Values estimated by a neural network.

Calculations on PrBi2O4I in P4/mmm with ML-r²SCAN yield an electronic dielectric constant of 6.10.

With ML-HSE, we obtain for tetragonal Ac₄LaN₅ in #79 a predicted VBM–CBM gap of 0.92 eV.

Calculations on a-Se₄₉In₃₀Sb₂₁ with ML-r2SCAN with HSE06's shift (remark: a learned potential made the glass; this method failed a lab check) yield a predicted E_Tauc of 0.70 eV.

Calculations on the single-layer TiS₃/graphite interface with ML-r2SCAN+rVV10 yield a rigid work of separation of 0.33 J m⁻².

Calculations on cubic ZnS(110) on a monoclinic Nb₂Se₃(101̄) substrate with ML-r2SCAN+rVV10 (remark: this method failed a lab check) yield a work of separation (WoS) of 0.33 J m⁻².

Calculations on crystalline WRu on amorphous Al2O3 with 2 O/nm² between them with ML-r²SCAN (remark: a learned potential made the glass; this method failed a lab check) yield an effective work function of the metal on the dielectric of 4.60 eV.

With ML-r²SCAN, we obtain for the (112̄0) facet of rhombohedral CaLi₂Sn₂Te₄ in #160 a surface energy per unit area of 0.34 J m⁻².

With ML-r²SCAN, we obtain for monoclinic Ac₃Ba₆La₆O₂₁Tl in #15 a modulus of rigidity (G) of 37.5 GPa.